Estimated by a model fitted to DFT

cubic Ir(111) on cubic Na(111)
functional: ML-predicted r²SCAN+rVV10
work of separation: 1.97 J/m²

tetragonal Nb$_3$B$_2$(100) on trigonal CaMg$_2$Bi$_2$(10$\bar{1}$1)
functional: ML-predicted r²SCAN+rVV10
remark: this method failed a lab check: work of separation
work of separation: 1.71 J/m²

tetragonal NbTe$_4$(111) on cubic FeRh(100)
functional: ML-predicted r²SCAN+rVV10
work of separation: 2.42 J/m²

rhombohedral Ba$_2$NF(0001) on cubic Li$_3$Sb(111)
functional: ML-predicted r²SCAN+rVV10
work of separation: 0.69 J/m²

cubic NdTe(100) on hexagonal V$_2$AlC(0001)
functional: ML-predicted r²SCAN+rVV10
work of separation: 2.32 J/m²

cubic LiI(110) on rhombohedral KBiS$_2$(10$\bar{1}$4)
functional: ML-predicted r²SCAN+rVV10
work of separation: 0.33 J/m²

rhombohedral Al$_4$C$_3$(0001) on hexagonal PbI$_2$(0001)
functional: ML-predicted r²SCAN+rVV10
work of separation: 0.26 J/m²

P6222 NbGe2(10-10) on P2/c ZnWO4(010)
functional: ML-predicted r²SCAN+rVV10
remark: this method failed a lab check: work of separation
work of separation: 1.36 J/m²